Neural-network predictions for materials that may not exist (not first-principles results):

When the 1L-MoSSe (Se side down)/In(001) interface is calculated with ML-r2SCAN+rVV10 with HSE06 band edges (remark: this method failed a lab check), the Ec − EF at the interface is 0.67 eV. We ran ML-r2SCAN+rVV10 with HSE06 band edges on the 1L-HfS2/HfSiS interface (remark: this method failed a lab check) and found that its Ec − EF at the interface is 0.25 eV. When the 1L-Sb2Te3/IrO2(110) interface is calculated with ML-r2SCAN+rVV10 with HSE06 band edges (remark: this method failed a lab check), the Ec − EF at the interface is 0.07 eV. We ran ML-r2SCAN+rVV10 with HSE06 band edges on the 1L-SnSe/CoSi2(111) interface (remark: this method failed a lab check) and found that its Ec − EF at the interface is 1.02 eV. When the 1L-WSSe (S side down)/HfSiS interface is calculated with ML-r2SCAN+rVV10 with HSE06 band edges (remark: this method failed a lab check), the Ec − EF at the interface is 0.79 eV. We ran ML-r2SCAN+rVV10 with HSE06 band edges on the 1L-PtSe2/Td-WTe2 interface (remark: this method failed a lab check) and found that its Ec − EF at the interface is 0.74 eV. When the 1L-arsenene/Pd(110) interface is calculated with ML-r2SCAN+rVV10 with HSE06 band edges (remark: this method failed a lab check), the Ec − EF at the interface is 0.98 eV. We ran ML-r2SCAN+rVV10 with HSE06 band edges on the 1L-TiS3/Cu(110) interface (remark: this method failed a lab check) and found that its Ec − EF at the interface is 0.20 eV. We ran ML-r2SCAN+rVV10 with HSE06 band edges on the 1L-SnSe/Cu(110) interface (remark: this method failed a lab check) and found that its Ec − EF at the interface is 0.56 eV. When the 1L-WSi2N4/Pb(100) interface is calculated with ML-r2SCAN+rVV10 with HSE06 band edges (remark: this method failed a lab check), the Ec − EF at the interface is 0.78 eV. We ran ML-r2SCAN+rVV10 with HSE06 band edges on the 1L-PtS2/Nb2CS2 interface (remark: this method failed a lab check) and found that its Ec − EF at the interface is 1.42 eV. We ran ML-r2SCAN+rVV10 with HSE06 band edges on monolayer GaS on As(0001) (remark: this method failed a lab check) and found that its Ec − EF at the interface is 0.76 eV. We ran ML-r2SCAN+rVV10 with HSE06 band edges on the 1L-SnSe/Co(0001) interface (remark: this method failed a lab check) and found that its Ec − EF at the interface is 0.72 eV. We ran ML-r2SCAN+rVV10 with HSE06 band edges on the 1L-Bi2Se3/Os(10-10) interface (remark: this method failed a lab check) and found that its Ec − EF at the interface is -0.41 eV. We ran ML-r2SCAN+rVV10 with HSE06 band edges on the 1L-TiS3/Os(0001) interface (remark: this method failed a lab check) and found that its Ec − EF at the interface is 0.05 eV. When the 1L-MoSSe (S side down)/TaN(100) interface is calculated with ML-r2SCAN+rVV10 with HSE06 band edges (remark: this method failed a lab check), the Ec − EF at the interface is 0.42 eV.